Machine-learning estimates for known or invented materials (not first-principles results)

When PuGe2O6 in P1 is calculated with ML-DFT (r2SCAN), the hydrostatic bulk modulus is 94 GPa.
When BaAl2HfO6 in P-1 is calculated with ML-DFT (r2SCAN), the hydrostatic bulk modulus is 87 GPa.
When Ir24Ni3V4Mn in Fmmm is calculated with ML-DFT (r2SCAN), the hydrostatic bulk modulus is 321 GPa.
When Ga3Pb3SbGe2O14 in P321 is calculated with ML-DFT (r2SCAN), the hydrostatic bulk modulus is 104 GPa.
We ran ML-DFT (r2SCAN) on Au2ZrSc4 in R-3m and found that its hydrostatic bulk modulus is 88 GPa.
When CoFe3Nb2 in P6_3/mmc is calculated with ML-DFT (r2SCAN), the hydrostatic bulk modulus is 179 GPa.
We ran ML-DFT (r2SCAN) on TmNb3O9 in P21/m and found that its hydrostatic bulk modulus is 125 GPa.
When NiGdSi2 in Cmcm is calculated with ML-DFT (r2SCAN), the hydrostatic bulk modulus is 126 GPa.
When CaHfAsN3O12 in R3c is calculated with ML-DFT (r2SCAN), the hydrostatic bulk modulus is 45 GPa.
When Rh4FeMn2Ge in R3m is calculated with ML-DFT (r2SCAN), the hydrostatic bulk modulus is 204 GPa.
We ran ML-DFT (r2SCAN) on PdMoZr2 in P4/mmm and found that its hydrostatic bulk modulus is 152 GPa.
When Ge2NiSi in Fm-3m is calculated with ML-DFT (r2SCAN), the hydrostatic bulk modulus is 113 GPa.